Within ML-r2SCAN meta-GGA, Nb3PSe3 [P63/m] is found to have a Poisson ratio of 0.24. Within ML-r2SCAN meta-GGA, Mn3Cr3N [Fd-3m] is found to have a Poisson ratio of 0.16. La3LuMn4Ga3 [P1] was studied in ML-r2SCAN meta-GGA, where its Poisson ratio equals 0.25. Within ML-r2SCAN meta-GGA, Sr2TiRuO6 [Fm-3m] is found to have a Poisson ratio of 0.27. Within ML-r²SCAN+rVV10, C5H5NO3WLi [P2_1/c] is found to have a Poisson ratio of 0.31. Within ML-r²SCAN+rVV10, cotunnite-type europium(II) chloride is found to have a Poisson ratio of 0.31. MoCoPt2 [Cmcm] was studied in ML-r2SCAN meta-GGA, where its Poisson ratio equals 0.31. Within ML-r²SCAN+rVV10, VO(Se2O7)(SeO4) [P-1] is found to have a Poisson ratio of 0.23.